Estimates, from a fitted model

# ML-estimated bandgap [eV]; ML-estimated heat conductivity [W/(m K)]; ML-estimated static dielectric constant; ML-estimated modulus of compression [gigapascals]; ML-estimated Debye temperature Θ_D [K]
Cs0.96Rb0.04SmCdSe3 | 2.46 0.77 11.6 24.3 162
Yb3Zn0.5SiS5.6Te1.4 | 1.70 0.98 13.1 57 233
K2Ca3Cl8 | 7.27 1.80 5.9 21.2 238
NiFe3Si2HO9 | 2.75 3.00 9.4 132 518
Mn0.2TePb0.8 | 0.46 1.01 111 37.0 158
K2La2V2TeO12 | 3.08 1.64 11.8 61 340
Ga0.94In0.06As0.113Sb0.887 | 0.63 7.3 15.9 58 270
Pbcm Y3Ge5N9O | 3.24 6.3 15.0 152 517